Task: estimate the ML-PBEsol + spin-orbit coupling result for Ca2CdSnTe4 (P4/mmm).
Answer: resistivity at 300 K 60 μΩ cm

Task: estimate the ML-DFT-PBEsol result for K5CrB10Rh14W4 (Fmmm).
Answer: resistivity at 300 K 48 μΩ cm

Q: What does ML-DFT-r2SCAN give for Fe2Zn9 (P2_1/c)?
A: The resistivity at 300 K is 42.5 μΩ cm.

Q: What does ML-DFT-r2SCAN give for Ca2Y3Te6 (C2/m)?
A: The resistivity at 300 K is 38.4 μΩ cm.

Q: What does ML-DFT-r2SCAN give for Zr3Pb2N2 (R-3m)?
A: The resistivity at 300 K is 31.9 μΩ cm.

Q: What does ML-DFT-r2SCAN give for Co2InSi2 (P-3m1)?
A: The resistivity at 300 K is 10.8 μΩ cm.

Task: estimate the ML-DFT-r2SCAN result for TbPtTl (P-62m).
Answer: resistivity at 300 K 49 μΩ cm

Task: estimate the ML-PBEsol + spin-orbit coupling result for Zn9Fe6Cu10Ir10 (Amm2).
Answer: resistivity at 300 K 43.7 μΩ cm

Q: What does ML-PBEsol + spin-orbit coupling give for NaRhAl2 (Cmcm)?
A: The resistivity at 300 K is 19.3 μΩ cm.

Q: What does ML-DFT-PBEsol give for MnNiSi (F-43m)?
A: The resistivity at 300 K is 14.8 μΩ cm.

Task: estimate the ML-DFT-r2SCAN result for CoCuAl3 (P3m1).
Answer: resistivity at 300 K 8.0 μΩ cm

Task: estimate the ML-DFT-r2SCAN result for Sc3Hf3Os4Cu2 (P-3m1).
Answer: resistivity at 300 K 14.3 μΩ cm

Q: What does ML-DFT-r2SCAN give for Cr2TaRu (Fm-3m)?
A: The resistivity at 300 K is 31.1 μΩ cm.

Task: estimate the ML-DFT-r2SCAN result for HgBiAs (P1).
Answer: resistivity at 300 K 58 μΩ cm

Task: estimate the ML-DFT-r2SCAN result for TmZnIn (P-62m).
Answer: resistivity at 300 K 30.4 μΩ cm

Q: What does ML-DFT-r2SCAN give for Na2Y5B8 (P-3m1)?
A: The resistivity at 300 K is 32.2 μΩ cm.

Q: What does ML-DFT-PBEsol give for Ti4GaC2 (Cmcm)?
A: The resistivity at 300 K is 28.7 μΩ cm.

Task: estimate the ML-PBEsol + spin-orbit coupling result for Cu35Si2P3 (P42/mnm).
Answer: resistivity at 300 K 12.4 μΩ cm

Q: What does ML-DFT-r2SCAN give for Ti2FeN (P6_3/mmc)?
A: The resistivity at 300 K is 45.0 μΩ cm.

Q: What does ML-DFT-r2SCAN give for Ti4SiS3 (R-3m)?
A: The resistivity at 300 K is 62 μΩ cm.

Task: estimate the ML-DFT-r2SCAN result for La2Mg2Cu (I4/mmm).
Answer: resistivity at 300 K 55 μΩ cm

Task: estimate the ML-DFT-r2SCAN result for Ta4CuAs (P-1).
Answer: resistivity at 300 K 84 μΩ cm

Task: estimate the ML-DFT-PBEsol result for CeTh2Tc3Ge6 (P-3m1).
Answer: resistivity at 300 K 114 μΩ cm

Task: estimate the ML-PBEsol + spin-orbit coupling result for Ba4Tl2Si2SnPd10 (P2/m).
Answer: resistivity at 300 K 47 μΩ cm